Learned estimates of DFT results for real and hypothetical materials.

Ca₂RaMoN₄ in No. 31 | ML-r2SCAN | electron band mass 1.45 m0
La2O3 in P-3m1 | ML-HSE06, on the structure from r2SCAN | high-frequency dielectric constant ε∞ 4.16
Mg(0001)/arsenene monolayer contact | ML-r2SCAN+rVV10 with HSE06 band edges (remark: this method failed a lab check) | n-type Schottky barrier 0.56 eV
Ca2RhO5 in Pnma, (001) surface | ML-r2SCAN | ionization potential (IP) 4.87 eV
ditantalum pentoxide(001) in No. 12 | ML-r2SCAN | ionization potential (IP) 8.25 eV
InBi deposited on GaN(10-10) | ML-r2SCAN | interfacial energy γ 1.43 J/m2
Li₂CoSn₅ in No. 122 | ML-r2SCAN | incompressibility 50.6 GPa
Ta₆Pb₂C₃H₄ in No. 166 | ML-r2SCAN | ΔEf -0.38 eV atom⁻¹